Predictions of a model fitted to DFT for known or invented materials (not first-principles results)

[ML-r²SCAN+rVV10] Ru(10-10)/ML HfS2: unrelaxed work of separation = 2.10 J/m²
[ML-r²SCAN+rVV10] IrO2(110)/ML SnSe2: unrelaxed work of separation = 0.70 J/m²
[ML-r²SCAN+rVV10] Os(0001)/ML ZrNCl: unrelaxed work of separation = 0.36 J/m²
[ML-r²SCAN+rVV10] Al(100)/ML HfS2: unrelaxed work of separation = 0.39 J/m²
[ML-r²SCAN+rVV10] Fe(100)/ML WSSe (S side down): unrelaxed work of separation = 1.27 J/m²
[ML-r²SCAN+rVV10] Pt3Sn(111)/ML ZrNCl: unrelaxed work of separation = 0.32 J/m²
[ML-r²SCAN+rVV10] Ga(010)/ML MoTe2: unrelaxed work of separation = 0.64 J/m²
[ML-r²SCAN+rVV10] NiSi2(110)/ML PtSe2: unrelaxed work of separation = 0.50 J/m²
[ML-r²SCAN+rVV10] RuO2(110)/ML Bi2Te3: unrelaxed work of separation = 0.57 J/m²
[ML-r²SCAN+rVV10] TiN(110)/ML ZrNCl: unrelaxed work of separation = 1.18 J/m²
[ML-r²SCAN+rVV10] TiS2/ML ZrS2: unrelaxed work of separation = 0.25 J/m²
[ML-r²SCAN+rVV10] Os(0001)/ML BiOCl: unrelaxed work of separation = 0.46 J/m²
[ML-r²SCAN+rVV10] Au(100)/ML BiOCl: unrelaxed work of separation = 0.40 J/m²
[ML-r²SCAN+rVV10] Hf(0001)/ML Bi2Se3: unrelaxed work of separation = 5.18 J/m²
[ML-r²SCAN+rVV10] IrO2(110)/ML phosphorene: unrelaxed work of separation = 2.65 J/m²
[ML-r²SCAN+rVV10] RuO2(110)/ML h-BN: unrelaxed work of separation = 0.42 J/m²